Machine-learning estimates, not calculations

ML-predicted HSE06 gives C on Hf's site next to Lu on Hf's site in HfO2 in Pca21 (remark: shallow levels aren't counted) a transition level (6−/5−) above E$_{v}$ of 5.91 eV.

estimated HSE06 gives K incorporated on the Si sublattice next to Mg incorporated on the Si sublattice (K$_\text{Si}$–Mg$_\text{Si}$) in α-quartz SiO$_{2}$ in P3$_{2}$21 (remark: shallow levels aren't counted) a double acceptor level (2−/−) above E$_{v}$ of 3.78 eV.